Values estimated by a neural network for known or invented materials

ML-r2SCAN+rVV10 gives Re(0001) deposited on SrMoO4(001) (remark: this method failed a lab check) a wetting angle θ of 132 °.
ML-r2SCAN+rVV10 predicts that Ni(111) deposited on WB(112) (remark: this method failed a lab check) has a wetting angle θ of 34 °.